# Properties predicted by machine learning (not simulated directly)

When tetragonal La<sub>2</sub>InSn<sub>2</sub> [P4/mbm, #127] is calculated with ML-r2SCAN, the solar absorptance α<sub>s</sub> (opaque) is 44.6 %.
When HfGa3Cu8Si3Pt12 [Ima2] is calculated with ML-r2SCAN, the solar absorptance α<sub>s</sub> (opaque) is 40.5 %.
We ran ML-r2SCAN on Ti4Cu2PdPt [I4/mmm] and found that its solar absorptance α<sub>s</sub> (opaque) is 39.8 %.
When tetragonal CaMoPd<sub>2</sub> [P4/mmm, #123] is calculated with ML-r2SCAN, the solar absorptance α<sub>s</sub> (opaque) is 38.3 %.
When orthorhombic YNb<sub>2</sub>FePt [Amm2, #38] is calculated with ML-r2SCAN, the solar absorptance α<sub>s</sub> (opaque) is 41.9 %.
We ran ML-r2SCAN on tetragonal BaCaSc<sub>2</sub>Mo<sub>2</sub> [I4/mmm, #139] and found that its solar absorptance α<sub>s</sub> (opaque) is 44.3 %.
When LaNiRhGe2 [I-4m2] is calculated with ML-r2SCAN, the solar absorptance α<sub>s</sub> (opaque) is 46.7 %.
When Ni7GeBi2 [I4/mmm] is calculated with ML-r2SCAN, the solar absorptance α<sub>s</sub> (opaque) is 34.3 %.